Estimates, from a fitted model

Columns: ML-estimated band gap [eV]; ML-estimated shear modulus [GPa]; ML-estimated highest phonon frequency [cm⁻¹]
KNb0.89Ta0.11O3: 3.21 62 720
In₀.₈₅Ga₀.₁₅As: 0.50 30 240
Cs₀.₀₅Rb₀.₉₅CdF₃: 6.61 26 400
potassium hexabromopalladate (K₂PdBr₆): 1.60 6.7 260
Se₄As₃: 1.90 12 280
BaB2Ti3S10: 1.53 23 810
K2GeSeI8: 1.52 5.2 230
TlY₅S₈: 2.27 31 350